A fitted model's guesses for materials that may not exist (not simulated directly).

With ML-r²SCAN, we obtain for amorphous Al80Ga17Sc3 oxide (remark: a learned potential made the glass) a ΔEf of -2.98 eV per atom.